Rough figures, taken from calculations and perturbed at random.

For PdCoO<sub>2</sub> (0001) covered by SrNbO<sub>3</sub> (010), the work of separation per unit area at the approximate r²SCAN+rVV10 level of theory is 3.68 J m-2.
In approximate PBE0, the (+2/+1) CTL above the VBM associated with an Al-for-Sn substitution neighboring an In-for-Sn substitution (AlSn–InSn) in cassiterite (SnO<sub>2</sub>) (remark: Al_Sn–In_Sn(+2) can rearrange into a lower defect; the host may rearrange around Al_Sn–In_Sn(+2); the host may rearrange around Al_Sn–In_Sn(+1)) is about 0.79 eV.
The value we adopt for the approximate r²SCAN (Ansatz, on a learned potential's structure, coarse mesh) segregation energy per point defect of a Σ3(111) grain boundary in Mo with S for its tight atom is about -2.58 eV.
For a Ga/diamond (110) Schottky junction (remark: this method failed its lab check), the Schottky barrier Φ<sub>n</sub> expected from approximate r²SCAN with HSE06 band edges is 4.30 eV.
Turning to a vacant O site neighboring a vacant O site (VO–VO) in monoclinic HfO<sub>2</sub>, the approximate r²SCAN lowest energy found at a separation of 4.99 Å relative to the nearest-neighbor pair (charge state +4) amounts to about 0.04 eV.
Here the relative energy (Ge site in bulk-like Si<sub>0.75</sub>Ge<sub>0.25</sub> vs. main interface site) for B substituting for Ge or Si at the Si/Si<sub>0.75</sub>Ge<sub>0.25</sub>(001) interface (1.66×10¹⁴ per cm²) (remark: the alloy is an ordered stand-in) is given by approximate r²SCAN as 0.0 eV.
Note on the Rh host with Cd solute at T = 700 K: GB segregation free energy with approximate r²SCAN is about -0.81 eV.
With approximate HSE, the interface segregation energy with respect to a bulk-like site in GaAs for Be_Ga or Be_In at the In<sub>0.5</sub>Ga<sub>0.5</sub>P/GaAs(001) interface (1.56×10¹⁴ per cm²) is 0.06 eV.
Note on a Hf-for-Y substitution neighboring a Si-for-Y substitution (HfY–SiY) in bixbyite Y<sub>2</sub>O<sub>3</sub>: metastable (+2/+1) CTL above the VBM with approximate HSE is 5.01 eV.
